Machine-learning estimates:

1. P-421m BaS3(001) on F-43m AlSb(110): ML-r2SCAN+rVV10 with HSE06 band edges barrier height for holes going from BaS3 to AlSb -1.19 eV
2. ZnSe(110) (F-43m)/YAlN2(110) (Pmc2_1) [wurtzite (10-10)] heterointerface: ML-r2SCAN+rVV10 with HSE06 band edges barrier height for holes going from ZnSe to YAlN2 0.23 eV
3. BAs(110) (F-43m)/Ba2HfS4(001) (I4/mmm) heterointerface: ML-r2SCAN+rVV10 with HSE06 band edges barrier height for holes going from BAs to Ba2HfS4 1.37 eV
4. CaNb2O4(100) (Pbcm)/Cu2O(110) (Pn-3m) heterointerface: ML-r2SCAN+rVV10 with HSE06 band edges barrier height for holes going from CaNb2O4 to Cu2O 1.02 eV
5. Ag2ZnSiS4(010) (Pc)/SiO2(01-11) (P3_221) heterointerface: ML-r2SCAN+rVV10 with HSE06 band edges barrier height for holes going from Ag2ZnSiS4 to SiO2 2.93 eV
6. Pm-3m ScF3(100) on Cmce LaOS(201): ML-r2SCAN+rVV10 with HSE06 band edges barrier height for holes going from ScF3 to LaOS -5.90 eV
7. P61 In2Se3(10-10) on Pbca HfO2(010): ML-r2SCAN+rVV10 with HSE06 band edges barrier height for holes going from In2Se3 to HfO2 2.65 eV
8. Ba2ZrO4(001) (I4/mmm)/CrN(100) (Fm-3m) heterointerface: ML-r2SCAN+rVV10 with HSE06 band edges barrier height for holes going from Ba2ZrO4 to CrN -2.67 eV
9. P-3m1 Sm2O2Se(01-11) on I41/a SrMoO4(001): ML-r2SCAN+rVV10 with HSE06 band edges (remark: 4f levels left out) barrier height for holes going from Sm2O2Se to SrMoO4 3.16 eV
10. ThS2(001) (Pnma)/GaAs(110) (F-43m) heterointerface: ML-r2SCAN+rVV10 with HSE06 band edges barrier height for holes going from ThS2 to GaAs -0.92 eV
11. MoTe2(0001) (P6_3/mmc)/AlInP2(100) (P-4m2) [zincblende (110)] heterointerface: ML-r2SCAN+rVV10 with HSE06 band edges barrier height for holes going from MoTe2 to AlInP2 0.54 eV
12. Ama2 Sr2SnS4(100) on C2/m As2Te3(100): ML-r2SCAN+rVV10 with HSE06 band edges barrier height for holes going from Sr2SnS4 to As2Te3 -1.01 eV
13. R-3m KYS2(10-14) on Cmcm Ca3VN3(100): ML-r2SCAN+rVV10 with HSE06 band edges barrier height for holes going from KYS2 to Ca3VN3 -1.70 eV
14. GeSe(100) (Pnma)/As2Te3(001) (C2/m) heterointerface: ML-r2SCAN+rVV10 with HSE06 band edges barrier height for holes going from GeSe to As2Te3 -0.02 eV
15. Bi2In4S9(001) (P2_1/m)/MnS(100) (Fm-3m) heterointerface: ML-r2SCAN+rVV10 with HSE06 band edges barrier height for holes going from Bi2In4S9 to MnS -0.78 eV
16. MgO(100) (Fm-3m)/CdGeAs2(110) (I-42d) heterointerface: ML-r2SCAN+rVV10 with HSE06 band edges barrier height for holes going from MgO to CdGeAs2 -1.63 eV
17. CeO2(110) (Fm-3m)/LiNbO2(0001) (P6_3/mmc) heterointerface: ML-r2SCAN+rVV10 with HSE06 band edges barrier height for holes going from CeO2 to LiNbO2 -2.77 eV
18. HfS2(0001) (P-3m1)/KMgF3(110) (Pm-3m) heterointerface: ML-r2SCAN+rVV10 with HSE06 band edges barrier height for holes going from HfS2 to KMgF3 3.72 eV
19. ZnGeO3(0001) (R-3)/Zr3GeO8(001) (I-42m) heterointerface: ML-r2SCAN+rVV10 with HSE06 band edges barrier height for holes going from ZnGeO3 to Zr3GeO8 1.08 eV
20. I4/mmm CsAuCl3(112) on Pnma Sr3SiO(010): ML-r2SCAN+rVV10 with HSE06 band edges barrier height for holes going from CsAuCl3 to Sr3SiO -1.05 eV
21. ZnGa2O4(111) (Fd-3m)/BaTe3(101) (P-42_1m) heterointerface: ML-r2SCAN+rVV10 with HSE06 band edges barrier height for holes going from ZnGa2O4 to BaTe3 -2.12 eV
22. YNiSb(110) (F-43m)/Cu3VS4(100) (P-43m) heterointerface: ML-r2SCAN+rVV10 with HSE06 band edges barrier height for holes going from YNiSb to Cu3VS4 1.45 eV
23. RuSi(110) (P2_13)/Ga2O3(100) (C2/m) heterointerface: ML-r2SCAN+rVV10 with HSE06 band edges barrier height for holes going from RuSi to Ga2O3 3.58 eV
24. Ba2PdF6(100) (Cmce)/ScAlN2(010) (Pmc2_1) [wurtzite (10-10)] heterointerface: ML-r2SCAN+rVV10 with HSE06 band edges barrier height for holes going from Ba2PdF6 to ScAlN2 -2.13 eV